Estimated by a model fitted to DFT

formula  functional  remark  interfacial work of separation [J/m²]
cubic NaCl (110)/tetragonal WO₃ (001)  surrogate r2SCAN+rVV10  -  0.25
rhombohedral Sb (0001)/rhombohedral RbTmO₂ (10-14)  surrogate r2SCAN+rVV10  this method failed a lab check: work of separation  0.33
P63/mmc Ru(10-10) on P-6m2 ZrTe(10-10)  surrogate r2SCAN+rVV10  -  2.28
cubic SrTl (110)/fluorite-type DyH₂ (110)  surrogate r2SCAN+rVV10  -  1.13
tetragonal MnIr (112)/tetragonal Ir₃Si (110)  surrogate r2SCAN+rVV10  -  4.96
orthorhombic CoB (210)/cubic LaH₂ (110)  surrogate r2SCAN+rVV10  -  2.04
hexagonal YCu₅ (10-10)/trigonal MgI₂ (0001)  surrogate r2SCAN+rVV10  this method failed a lab check: work of separation  0.31
rhombohedral Te₄O₉ (0001)/trigonal SnS₂ (0001)  surrogate r2SCAN+rVV10  -  0.22